Surrogate-model predictions

With surrogate HSE06, we obtain for the N_i-Ga_P associate in ZB indium phosphide (remark: shallow levels aren't counted) a transition level ε(3+/1+) measured from the VBM of 0.22 eV.

Calculations on migration of the helium interstitial in wurtzite zinc oxide (q = +2) with ML-r2SCAN yield a migration barrier of 1.1 eV.

Calculations on Co migration by the interstitial mechanism in Y3Al5O12 [Ia-3d] (garnet, charge +2) with ML-predicted HSE06 yield a migration barrier of 0.74 eV.

Calculations on a vacancy of Hf next to interstitial Cu in HfZrO4 [Pc] (an ordered alloy) with surrogate HSE06 yield a binding energy E_b (E_F at the CBM, positive means attraction) of 1.06 eV.

With surrogate HSE06, we obtain for the Ta_B-In_B associate in hexagonal boron nitride a binding energy E_b (In_B^{×} + Ta_B^{••} ⇌ (In_B–Ta_B)^{••}, positive means attraction) of 0.52 eV.

Calculations on the W_Ga-Sr_In associate in IGZO [P2/m] (alloy with ordered site occupancy) with estimated HSE06 yield a binding energy E_b (neutral defects, positive means attraction) of 2.87 eV.

Calculations on the Re_La-N_O associate in rhombohedral lanthanum aluminate with ML-HSE06 (remark: shallow levels aren't counted) yield a transition level ε(2−/3−) measured from the VBM of 5.25 eV.

With ML-predicted HSE06, we obtain for the Cl_i-Mn_Ga associate in wurtzite gallium nitride [P6_3mc] (remark: shallow levels aren't counted) an acceptor ionization energy (0/1−) of 2.7 eV.

Calculations on the Zr_Al-Ni_Al associate in θ-alumina with estimated HSE06 (remark: shallow levels aren't counted) yield a transition level ε(1+/0) measured from the VBM of 1.14 eV.

With surrogate HSE06, we obtain for gallium-vacancy-assisted migration of gallium-site rhenium in zinc-blende gallium arsenide (q = +1) a migration barrier of 2.4 eV.

Calculations on the I_O-C_Si associate in sinoite (disilicon dinitride oxide) with ML-estimated HSE06 yield a binding energy E_b (E_F at the VBM, positive means attraction) of 1.26 eV.

Calculations on the Zn_Zr-S_O associate in zircon (ZrSiO4) with ML-predicted HSE06 (remark: shallow levels aren't counted) yield a transition level ε(0/2−) measured from the VBM of 2.48 eV.